Values estimated by a neural network for possibly hypothetical materials

formula; theory; shortest distance across [Å]
Fm-3m Au(100) on P-3m1 Sc2C(01-11); ML-r2SCAN+rVV10; 2.26